Estimated by a model fitted to DFT

Compound	Space group	System	Theory	Remark	Result
bixbyite Y2O3	-	Ge_i diffusion, q=-2	estimated r²SCAN	-	migration barrier 1.33 eV
rocksalt MgO	-	Te_i diffusion, q=0	ML-r²SCAN	-	migration barrier 0.79 eV
anatase TiO2	I4_1/amd	pair made of a Cl interstitial and a F-on-O substitution (Cl_i–F_O)	estimated HSE06	-	binding energy (positive if they attract) (F_O(+1) + Cl_i(-1) → F_O–Cl_i(0)) 0.35 eV
quartz-type GeO2	-	pair made of a Ta-on-Ge substitution and a Si-on-Ge substitution (Ta_Ge–Si_Ge)	surrogate HSE06	shallow levels aren't counted	transition level above valence band (+1/0) 5.06 eV
hexagonal La2O3	P-3m1	pair made of an Y-on-La substitution and a Ta-on-La substitution (Y_La–Ta_La)	surrogate HSE06	-	binding energy (positive if they attract) (Ta_La(0) + Y_La(0) → Ta_La–Y_La(0)) 0.17 eV
bulk 2H-WSe2	-	As_i diffusion, q=-1	ML-predicted HSE06	-	migration barrier 1.1 eV
orthorhombic HfO2	Pca2_1	pair made of a K interstitial and a Zr-on-Hf substitution (K_i–Zr_Hf)	surrogate HSE06	-	binding energy (positive if they attract) (between neutral defects) 0.5 eV
zircon-type HfSiO4	-	pair made of a F interstitial and an Y-on-Hf substitution (F_i–Y_Hf)	surrogate HSE06	-	binding energy (positive if they attract) (Y_Hf(0) + F_i(+1) → Y_Hf–F_i(+1)) 0.57 eV
GaAs	F-43m	Co migration by the interstitial mechanism, zinc-blende, charge +3	ML-r²SCAN	-	migration barrier 1 eV
zinc-blende SiGe	F-43m	N on Ge's site next to Sn on Ge's site, an ordered alloy	estimated HSE06	-	binding energy (positive if they attract) (between neutral defects) 0.23 eV
wurtzite GaN	P63mc	F on N's site next to Te on N's site	ML-HSE06	-	binding energy (positive if they attract) (between neutral defects) 1 eV
zincblende ZnS	-	W_i diffusion, q=0	ML-predicted HSE06	-	migration barrier 1.25 eV
CuAu-I ordered In0.5Ga0.5As	P-4m2	pair made of a missing In atom and a Mn-on-Ga substitution (V_In–Mn_Ga), atomically ordered alloy	estimated HSE06	shallow levels aren't counted	transition level below conduction band (0/-1) 0.48 eV
beta-Ga2O3	C2/m	pair made of a K interstitial and a Zn-on-Ga substitution (K_i–Zn_Ga)	estimated HSE06	-	binding energy (positive if they attract) (Zn_Ga(+1) + K_i(+1) → Zn_Ga–K_i(+2)) 0.03 eV
zincblende ZnTe	-	Ru_i diffusion, q=+2	ML-estimated r²SCAN	-	migration barrier 1.07 eV
m-ZrO2	-	pair made of a Ge-on-Zr substitution and a C-on-Zr substitution (Ge_Zr–C_Zr)	ML-estimated HSE06	shallow levels aren't counted	transition level below conduction band (0/-2) 1.6 eV
h-BN	P6_3/mmc	pair made of a Fe interstitial and a Si-on-B substitution (Fe_i–Si_B)	ML-estimated HSE06	-	binding energy (positive if they attract) (Si_B(0) + Fe_i(0) → Si_B–Fe_i(0)) 1.55 eV
diamond-cubic C	-	Ni_i diffusion, q=+2	ML-predicted r²SCAN	-	migration barrier 1.02 eV
zincblende InP	-	pair made of a Nb-on-In substitution and a Mo-on-In substitution (Nb_In–Mo_In)	ML-predicted HSE06	-	binding energy (positive if they attract) (Mo_In(+1) + Nb_In(0) → Mo_In–Nb_In(+1)) 0.32 eV
4H-SiC	-	pair made of an O-on-C substitution and a Ge-on-C substitution (O_C–Ge_C)	estimated HSE06	shallow levels aren't counted	transition level above valence band (+2/0) 1.91 eV
beta-Si3N4	P63/m	P on Si's site next to Sn on Si's site	estimated HSE06	-	binding energy (positive if they attract) (P_Si(+1) + Sn_Si(0) → P_Si–Sn_Si(+1)) 0.14 eV
ZnGaInO4	P2/m	complex of Si replacing Zn and B replacing Zn, ordered alloy structure	estimated HSE06	-	binding energy (positive if they attract) (between neutral defects) -0.27 eV
tetragonal rutile SnO2	-	pair made of a Zn-on-Sn substitution and a Te-on-O substitution (Zn_Sn–Te_O)	ML-predicted HSE06	shallow levels aren't counted	transition level below conduction band (+4/+2) 1.94 eV
diamond-cubic Si	-	Pd_i diffusion, q=+2	ML-r²SCAN	-	migration barrier 0.63 eV